compound  symmetry  case  functional  remark  (0/-1) thermodynamic transition level above the valence band edge [eV]
Sr<sub>3</sub>P<sub>14</sub>  P2<sub>1</sub>/c, no. 14  substitutional Se impurity at the P site (Se<sub>P</sub>)  ML-HSE06  further charges may be stable  1.85
δ-SrSiO<sub>3</sub>  -  substitutional N impurity at the O site (N<sub>O</sub>)  ML-r2SCAN with HSE06 band edges  further charges may be stable  2.52
wurtz-stannite Li<sub>2</sub>CdSnS<sub>4</sub>  -  substitutional N impurity at the S site (N<sub>S</sub>)  ML-DD-RSH-CAM  further charges may be stable  2.22
Li<sub>3</sub>PO<sub>4</sub>  Pmn2<sub>1</sub>, no. 31  substitutional Mg impurity at the Li site (Mg<sub>Li</sub>)  ML-r2SCAN with HSE06 band edges  further charges may be stable  7.79
Si  Fd-3m  Al on Si's site  ML-DD-RSH-CAM  further charges may be stable  0.05
Ca(N3)2  Fddd  interstitial H  ML-HSE06  further charges may be stable  2.92
BiInSe<sub>3</sub>  R3m, no. 160  substitutional Pt impurity at the Se site (Pt<sub>Se</sub>)  ML-HSE06  further charges may be stable  0.80
SiAgTeP3  P-1  Ag vacancy  ML-HSE06  further charges may be stable  0.07